However they are worded, all statements below give machine-learned estimates of the named method's results, not calculations or measurements. Some random noise has been added.

For the Fe-on-Si substitution paired with interstitial Li at nearest-neighbour distance in SiGe (F-43m), the association energy (energy released on pairing, with all species neutral) at the ML-HSE06 level of theory is 1.5 eV.
Note on an extra Nb atom between lattice sites adjacent to an extra Zn atom between lattice sites in Si (Fd-3m): defect-pair binding energy (all species neutral, positive for attraction) with ML-HSE06 is 1.2 eV.
In ML-HSE06, the pairwise binding energy associated with the 1NN complex of the Li_Si substitutional defect with the Sb-on-Si substitution in SiGe, ordered as zinc blende (the real alloy is random) (remark: all defects neutral) is 1.7 eV.
Q: What is the ML-HSE06 interstitial trapping energy for the defect in Ge made by adding interstitial Ni to the Se3V complex (remark: all defects neutral)? A: 1.7 eV.
Applied to one Hf atom in an interstitial position added to a dopant-vacancy complex of composition GaV in Ge (Fd-3m), ML-HSE06 gives the attachment energy (one extra neutral interstitial joining a neutral cluster, positive if bound) as about 3.0 eV.
Property: incremental interstitial binding energy; system: one Fe atom in an interstitial position added to a vacant site bordered by four S in substitutional positions in silicon (remark: all defects neutral); ML-HSE06 value: 1.2 eV.
Entry for an extra H atom between lattice sites trapped by the vacancy-dopant cluster PV in Si (Fd-3m) (remark: all defects neutral): ML-HSE06 interstitial trapping energy = 2.79 eV.
Result for F substituting for Ge with an extra Zr atom between lattice sites as its nearest neighbour in Ge, ML-HSE06 level, binding energy (energy released when two neutral defects form a neutral pair): 2.1 eV.
Note that the ML-HSE06 total association energy (energy released when the vacancy and all dopants come together, all species neutral) for the vacancy-centred TeC2V cluster in silicon is about 3.87 eV.
If ML-HSE06 is used for a dopant-vacancy complex of composition B2P2V in germanium, the resulting full dissociation energy (cost of separating the cluster into a vacancy and individual dopants, all neutral) is 3.10 eV.
ML-HSE06 puts the interstitial-to-cluster binding energy for the Cr interstitial added to the vacancy-centred Al2V cluster in Ge (Fd-3m) (remark: all defects neutral) at 2.5 eV.
[ML-HSE06] The binding energy (neutral pair relative to its separate neutral parts, positive if bound) for the Pt_i defect and a substitutional Mo atom on neighbouring sites in Ge (Fd-3m) is about 2.2 eV.
ML-HSE06 attachment energy (one extra neutral interstitial joining a neutral cluster, positive if bound) for interstitial B trapped by the As4V complex in silicon: about 3.7 eV.
Evaluating the pairwise binding energy for the nearest-neighbour configuration of an interstitial H atom and the Mn interstitial in silicon (remark: all defects neutral) with ML-HSE06 gives about 2.0 eV.
The pair stabilization energy (energy saved by combining two neutral defects into a neutral complex) that ML-HSE06 assigns to the 1NN complex of a single Li atom replacing Ge with one W atom in place of a host Ge atom in germanium is 1.5 eV.
